Estimated by a model fitted to DFT

ML-estimated r2SCAN+rVV10 run on hexagonal Nb3Te4 (10-10)/monoclinic TaON (100) interface (remark: this method failed a lab check: work of separation) finished: interface separation energy = 1.3 J/m2
ML-estimated r2SCAN+rVV10 run on orthorhombic YAlO3 (110)/orthorhombic AlGaN2 (010) [wurtzite (10-10)] interface finished: interface separation energy = 1.8 J/m2
ML-estimated r2SCAN+rVV10 run on Amm2 BaTiO3(010) on Pm-3m KMgF3(100) finished: interface separation energy = 0.9 J/m2
ML-estimated r2SCAN+rVV10 run on Fm-3m Au(110) on R3m CsGeI3(11-20) (remark: this method failed a lab check: work of separation) finished: interface separation energy = 0.6 J/m2
ML-estimated r2SCAN+rVV10 run on rock-salt ErAs (100)/antiperovskite Ti3InN (110) interface finished: interface separation energy = 2.6 J/m2
ML-estimated r2SCAN+rVV10 run on orthorhombic perovskite NaMgF3 (001)/cubic Cu3VS4 (110) interface finished: interface separation energy = 0.7 J/m2
ML-estimated r2SCAN+rVV10 run on rhombohedral NiS (11-20)/fcc Pd (110) interface finished: interface separation energy = 2.3 J/m2
ML-estimated r2SCAN+rVV10 run on tetragonal MnGa (001)/chalcopyrite ZnSnSb2 (100) interface (remark: this method failed a lab check: work of separation) finished: interface separation energy = 2.1 J/m2